Estimated by a model fitted to DFT

According to ML-r2SCAN+rVV10, CdTe(110) (F-43m) covered by ZrGe(110) (Pnma) (remark: this method failed a lab check: work of separation) has a work of separation per unit area of 1 J m⁻².
At the ML-r2SCAN+rVV10 level, BaSnO3(110) (Pm-3m) covered by Sr3SnO(110) (Pm-3m) (remark: this method failed a lab check: work of separation) shows a work of separation per unit area of 1.5 J m⁻².
According to ML-r2SCAN+rVV10, MgAl2O4(110) (Fd-3m) covered by BiFeO3(11-20) (R3c) has a work of separation per unit area of 3 J m⁻².
At the ML-r2SCAN+rVV10 level, Ti2GaN(10-11) (P6_3/mmc) covered by PtSn2(110) (Fm-3m) shows a work of separation per unit area of 2 J m⁻².
At the ML-r2SCAN+rVV10 level, Cu3Au(111)/B-ended HfB2(0001) (aluminium diboride type) (remark: this method has passed no lab check, and failed one on pairs that react) shows an interface separation energy of 3.6 J m⁻².
According to ML-r2SCAN+rVV10, LuMg(100) (Pm-3m) covered by TaN(10-10) (P-6m2) has a work of separation per unit area of 3.1 J m⁻².
At the ML-r2SCAN+rVV10 level, Pm-3m PrCd(100) on Cmcm ScGe2(021) shows a work of separation per unit area of 2.6 J m⁻².
At the ML-r2SCAN+rVV10 level, Ta3Al2C(110) (P4_132) covered by ThNi2(0001) (P6/mmm) shows a work of separation per unit area of 5 J m⁻².